Estimated by a model fitted to DFT

1. beta-Si3N4, silicon-site calcium neighboring interstitial oxygen: ML-estimated HSE (remark: shallow levels aren't counted) transition level above valence band (+1/0) 0.47 eV
2. InP [F-43m], Cd migration by the interstitial mechanism, zinc-blende, charge +2: surrogate HSE migration barrier 0.87 eV
3. GaN, gallium-site beryllium neighboring gallium-site hafnium: estimated HSE binding energy (positive if they attract) (Be_Ga(-1) + Hf_Ga(+1) → Be_Ga–Hf_Ga(0)) 0.59 eV
4. Si, substitutional carbon impurity neighboring a substitutional palladium impurity: ML-estimated HSE (remark: shallow levels aren't counted) transition level above valence band (0/-1) 0.95 eV
5. diamond (C), substitutional chlorine impurity neighboring a carbon vacancy: estimated HSE binding energy (positive if they attract) (Cl_C(+2) + v_C(-1) → Cl_C–v_C(+1)) 9.03 eV
6. AlAs, vacancy-mediated carbon diffusion on the arsenic sublattice, neutral: surrogate r²SCAN migration barrier 2.61 eV
7. rutile (TiO2), titanium-site niobium neighboring interstitial lithium: ML-HSE binding energy (positive if they attract) (between neutral defects) -0.04 eV
8. monoclinic HfO2 [P21/c], interstitial C next to interstitial vanadium (V, which isn't a vacancy): estimated HSE binding energy (positive if they attract) (C_i(+4) + vanadium_i(+2) → C_i–vanadium_i(+6)) -1.41 eV
9. hexagonal La2O3, lanthanum-site zirconium neighboring interstitial nickel: ML-estimated HSE binding energy (positive if they attract) (Zr_La(-1) + Ni_i(0) → Zr_La–Ni_i(-1)) 0.71 eV
10. β-Ga2O3 [C2/m, monoclinic], interstitial hydrogen (H_i) diffusion, -1 charge state: ML-predicted r²SCAN migration barrier 0.96 eV
11. InGaZnO4 [P2/m], As on Ga's site next to Sn on Ga's site, an ordered alloy: estimated HSE binding energy (positive if they attract) (between neutral defects) 0.09 eV
12. 4H-SiC [P63mc, hexagonal], interstitial zirconium (Zr_i) diffusion, +1 charge state: ML-predicted r²SCAN migration barrier 2.47 eV
13. GeO2 [P42/mnm], Sb migration by the vacancy mechanism, rutile, on Ge's site, paired with a vacancy of Ge, charge -3: estimated r²SCAN migration barrier 3.13 eV
14. ZnSe, zinc-site calcium neighboring zinc-site molybdenum: estimated HSE (remark: shallow levels aren't counted) transition level above valence band (+2/+1) 0.66 eV
15. low quartz (SiO2), oxygen-site arsenic neighboring silicon-site boron: ML-HSE (remark: shallow levels aren't counted) transition level above valence band (+2/+1) 1.38 eV
16. Ge [Fd-3m], Co migration by the interstitial mechanism, diamond-cubic, charge +2: surrogate HSE migration barrier 0.43 eV
17. orthorhombic YF3 [Pnma, orthorhombic], interstitial platinum (Pt_i) diffusion, +4 charge state: surrogate r²SCAN migration barrier 2.45 eV
18. m-ZrO2, zirconium-site niobium neighboring interstitial chromium: estimated HSE binding energy (positive if they attract) (Nb_Zr(-1) + Cr_i(0) → Nb_Zr–Cr_i(-1)) 0.54 eV
19. CuAu-type In0.5Ga0.5As, gallium-site boron neighboring indium-site tungsten, an ordered alloy: ML-estimated HSE binding energy (positive if they attract) (B_Ga(0) + W_In(+2) → B_Ga–W_In(+2)) -0.04 eV
20. monoclinic ordered Hf0.5Zr0.5O2 [Pc, monoclinic], zirconium-site beryllium neighboring hafnium-site strontium, an ordered alloy: estimated HSE binding energy (positive if they attract) (Be_Zr(-2) + Sr_Hf(-2) → Be_Zr–Sr_Hf(-4)) -0.05 eV
21. alpha-Al2O3 [R-3c], Cl on O's site next to Sc on Al's site: ML-predicted HSE binding energy (positive if they attract) (Cl_O(+1) + Sc_Al(-1) → Cl_O–Sc_Al(0)) 1.03 eV
22. tetragonal rutile SnO2, tin-site lithium neighboring tin-site yttrium: estimated HSE (remark: shallow levels aren't counted) transition level below conduction band (0/-1) 1.6 eV
23. h-BN [P63/mmc, hexagonal], nitrogen-site carbon neighboring boron-site magnesium: ML-predicted HSE binding energy (positive if they attract) (Fermi level at mid-gap) -0.02 eV
24. wurtzite AlN [P63mc], Sc on Al's site next to Sn on Al's site: ML-predicted HSE (remark: shallow levels aren't counted) transition level above valence band (+1/-1) 4.36 eV